Machine-learning estimates, not calculations

compound; symmetry; system; theory; result
ordered Hf0.5Zr0.5O2; Pc, monoclinic; Cr_i-Mn_Hf associate, ordered alloy; ML-estimated HSE06; binding energy of the complex for (Mn_Hf–Cr_i)′′ formed from Mn_Hf′′ + Cr_i× (positive if bound) 0.91 eV
monoclinic zirconium dioxide; -; W_Zr-Ge_Zr associate; estimated HSE06; binding energy of the complex for (Ge_Zr–W_Zr)••• formed from Ge_Zr• + W_Zr•• (positive if bound) 0.04 eV
β-silicon nitride; -; Mn_i-Ga_Si associate; estimated HSE06; binding energy of the complex for (Ga_Si–Mn_i)• formed from Ga_Si′ + Mn_i•• (positive if bound) 1.63 eV
germanium (Ge); -; K_i-V_Ge associate; ML-HSE06; binding energy of the complex for (V_Ge–K_i)× formed from V_Ge′ + K_i• (positive if bound) 0.93 eV
beta-silicon carbide; -; Cl_i-W_C associate; estimated HSE06; binding energy of the complex for (W_C–Cl_i)• formed from W_C• + Cl_i• + e⁻ (positive if bound) 1.33 eV
gallium arsenide (GaAs); -; N_As-C_Ga associate; ML-predicted HSE06; binding energy of the complex for (C_Ga–N_As)• formed from C_Ga• + N_As× (positive if bound) -0.09 eV
2H-molybdenum disulphide; P63/mmc, hexagonal; Ni_i-La_Mo associate; ML-HSE06; binding energy of the complex for Fermi energy at mid-gap (positive if bound) 0.57 eV
cadmium telluride (CdTe); -; P_Te-Ag_Cd associate; ML-predicted HSE06; binding energy of the complex for neutral pair from neutral constituents (positive if bound) 0.69 eV
aluminum nitride (AlN); -; Cr_i-S_N associate; ML-estimated HSE06; binding energy of the complex for Fermi energy at the conduction band edge (positive if bound) 0.9 eV
gallium phosphide (GaP); -; F_P-F_P associate; ML-predicted HSE06; binding energy of the complex for (F_P–F_P)′′ formed from F_P′′ + F_P× (positive if bound) 1.11 eV
monoclinic hafnia; -; Li_i-Cu_i associate; ML-estimated HSE06; binding energy of the complex for (Cu_i–Li_i)••• formed from Cu_i•• + Li_i• (positive if bound) -0.28 eV
rutile tin dioxide; P42/mnm, tetragonal; Ti_Sn-B_Sn associate; ML-predicted HSE06; binding energy of the complex for Fermi energy at mid-gap (positive if bound) 0.18 eV
hafnium silicate (HfSiO4); I41/amd, tetragonal; Na_Hf-C_Si associate; ML-estimated HSE06; binding energy of the complex for (C_Si–Na_Hf)•• formed from C_Si• + Na_Hf• (positive if bound) 0.83 eV
gallium nitride (GaN); -; Li_i-Sn_Ga associate; ML-predicted HSE06; binding energy of the complex for neutral pair from neutral constituents (positive if bound) -0.13 eV
alpha-quartz silica; -; Fe_Si-C_Si associate; ML-predicted HSE06; binding energy of the complex for (C_Si–Fe_Si)× formed from C_Si× + Fe_Si× (positive if bound) 0.69 eV
β-gallium(III) oxide; -; Si_O-N_O associate; ML-HSE06; binding energy of the complex for neutral pair from neutral constituents (positive if bound) 1.64 eV
alpha-Al2O3; R-3c; Be on Al's site next to La on Al's site; estimated HSE06; binding energy of the complex for Fermi energy at the valence band edge (positive if bound) 0.33 eV
copper(I) oxide (Cu2O); Pn-3m, cubic; V_Cu-Si_Cu associate; ML-HSE06; binding energy of the complex for Fermi energy at mid-gap (positive if bound) 0.88 eV
h-BN; #194; substitutional Zn impurity at the B site next to a substitutional F impurity at the N site; estimated HSE06; binding energy of the complex for Fermi energy at mid-gap (positive if bound) 4.04 eV
zinc oxide (ZnO); -; I_O-Cu_Zn associate; ML-predicted HSE06; binding energy of the complex for Fermi energy at the valence band edge (positive if bound) 0.48 eV
2H-tungsten diselenide; P63/mmc, hexagonal; Ti_W-Sr_W associate; ML-predicted HSE06; binding energy of the complex for (Sr_W–Ti_W)× formed from Sr_W× + Ti_W× (positive if bound) 1.09 eV
sinoite (disilicon dinitride oxide); -; O_N-As_O associate; ML-predicted HSE06; binding energy of the complex for (As_O–O_N)′′ formed from As_O′ + O_N′ (positive if bound) 0.29 eV
CuAu-I ordered In0.5Ga0.5As; P-4m2, tetragonal; Cu_In-Cl_As associate, ordered alloy; ML-predicted HSE06; binding energy of the complex for (Cl_As–Cu_In)× formed from Cl_As•• + Cu_In′′ (positive if bound) 1.59 eV
α-quartz GeO2; P3121; Ag on Ge's site next to Hf on Ge's site; ML-HSE06; binding energy of the complex for (Ag_Ge–Hf_Ge)′ formed from Ag_Ge′ + Hf_Ge× (positive if bound) 0.66 eV